Predictions of a model fitted to DFT for known or invented materials

| formula | symmetry | system | theory | remark | result |
|---|---|---|---|---|---|
| single-layer germanium monosulfide/antimony(01-12) | - | - | ML-r2SCAN+rVV10 | - | unrelaxed work of separation 0.4 J/m² |
| rhombohedral Y2Mn2Fe6Co9 | R-3m | (10-11)-oriented surface | ML-DFT-r2SCAN | - | work function 3.7 eV |
| copper(111) in contact with Zr-terminated orthorhombic perovskite-structured strontium zirconate (010) | - | - | ML-r2SCAN+rVV10 with HSE06 band edges | - | electron barrier 2.1 eV |
| orthorhombic LiTb2AuS4 | Cmcm | (001)-oriented surface, from the bulk band edges | ML-DFT-r2SCAN | 4f levels left out | ionization energy 5.5 eV |